BaLi2S2 [I41/amd]
functional: ML-r2SCAN+rVV10
remark: without LO-TO splitting
maximum zone-center phonon frequency (no LO-TO splitting): 426 cm⁻¹

W12Rh2V3Ta15 [P4_2/mmc, No. 131]
functional: ML-r2SCAN
remark: without LO-TO splitting
maximum zone-center phonon frequency (no LO-TO splitting): 282 cm⁻¹

NiLi3O3 [Pnnm, No. 58]
functional: ML-r2SCAN+U
remark: without LO-TO splitting
maximum zone-center phonon frequency (no LO-TO splitting): 718 cm⁻¹

Yb4Mg2Cu9Ge6Au27 [P6_3/mmc, No. 194]
functional: ML-r2SCAN
remark: without LO-TO splitting
maximum zone-center phonon frequency (no LO-TO splitting): 235 cm⁻¹

CoGd2La4S2O16 [P4_122, No. 91]
functional: ML-r2SCAN+U
remark: without LO-TO splitting
maximum zone-center phonon frequency (no LO-TO splitting): 923 cm⁻¹

tin(IV) selenite [P-3, No. 147]
functional: ML-r2SCAN+rVV10
remark: without LO-TO splitting
maximum zone-center phonon frequency (no LO-TO splitting): 872 cm⁻¹

Y2Si2TePt2O14 [P1]
functional: ML-r2SCAN0
remark: without LO-TO splitting
maximum zone-center phonon frequency (no LO-TO splitting): 998 cm⁻¹

TiSc2Ag2S6 [Cmcm, No. 63]
functional: ML-r2SCAN
remark: without LO-TO splitting
maximum zone-center phonon frequency (no LO-TO splitting): 357 cm⁻¹

CoBO3 [Pbca, No. 61]
functional: ML-r2SCAN+U
remark: without LO-TO splitting
maximum zone-center phonon frequency (no LO-TO splitting): 1314 cm⁻¹

La2O2(GeN2) [Fdd2]
functional: ML-r2SCAN
remark: without LO-TO splitting
maximum zone-center phonon frequency (no LO-TO splitting): 742 cm⁻¹

AuCuF5 [P-1, No. 2]
functional: ML-r2SCAN+U
remark: without LO-TO splitting
maximum zone-center phonon frequency (no LO-TO splitting): 599 cm⁻¹

Zr2PbCaO6 [Pmc2_1, No. 26]
functional: ML-r2SCAN
remark: without LO-TO splitting
maximum zone-center phonon frequency (no LO-TO splitting): 765 cm⁻¹

Ac3Al2RhO9 [P-3m1]
functional: ML-r2SCAN+U
remark: without LO-TO splitting
maximum zone-center phonon frequency (no LO-TO splitting): 769 cm⁻¹

Ca4Zn2GeMoW2O16 [P4/m, No. 83]
functional: ML-r2SCAN
remark: without LO-TO splitting
maximum zone-center phonon frequency (no LO-TO splitting): 842 cm⁻¹

Ti3PbO8 [P2]
functional: ML-HSE06
remark: without LO-TO splitting
maximum zone-center phonon frequency (no LO-TO splitting): 817 cm⁻¹

NbW8O6 [P-1, No. 2]
functional: ML-r2SCAN
remark: without LO-TO splitting
maximum zone-center phonon frequency (no LO-TO splitting): 661 cm⁻¹